| Formula | Symmetry | Method | Total (electronic + ionic) dielectric constant |
|---|---|---|---|
| AlGa3Ag4Ge3Se11 | P-1 | ML-r²SCAN | 12.9 |
| MnAsF4 | #141 | ML-r2SCAN+U and HSE06 | 16.0 |
| In4Sn4Si4AsP3 | Cm | ML-r2SCAN+rVV10 | 14.5 |
| CuGaSeS | #24 | ML-r²SCAN | 10.8 |
| Sr5(SbO4)3Br | #1 | ML-r²SCAN | 12.3 |
| antimonous sulfate | #148 | ML-r²SCAN | 18.2 |
| Er4Sn12Cl45F15 | #160 | ML-r²SCAN | 5.53 |
| NiZnTiO4 | Imma | ML-r2SCAN+U, with HSE06's ε∞ | 37.5 |
| Ba4Sr3Mg6BiBO16 | Fdd2 | ML-r²SCAN | 18.2 |
| LaMg3As3 | R-3 | ML-r2SCAN and r2SCAN+rVV10 | 16.6 |
| Ba2Sr4As6O21 | #2 | ML-r2SCAN and HSE06 | 10.3 |
| ZnGaAlO4 | #91 | ML-r2SCANh | 9.3 |
| Y3CrO6 | #148 | ML-r2SCAN+U and HSE06 | 11.6 |
| Y(SeO4)F | #12 | ML-r2SCAN+U and HSE06 | 7.2 |
| BiTaO4 | I41/a | ML-r²SCAN | 59.4 |
| zirconium nitride bromide | #10 | ML-r2SCAN and r2SCAN+rVV10 | 14.7 |
| V3Ni2O8 | Pc | ML-r2SCAN+U and HSE06 | 22.4 |
| AuIF6 | P1 | ML-r2SCAN and r2SCAN+rVV10 | 6.16 |
| AgC12N2H8Cl | C2 | ML-r2SCAN and r2SCAN+rVV10 | 4.43 |
| CaTi2O5 | Pnma | ML-r2SCANh | 14.7 |
| AgSrFeF6 | #163 | ML-r2SCAN+U and PBEsol+U | 7.7 |
| RaLu2O4 | #227 | ML-r²SCAN | 15.7 |
| Li6In2SbAs3Se8S4 | #2 | ML-r²SCAN | 13.9 |
| RbBiSbPO6 | #63 | ML-r²SCAN | 19.4 |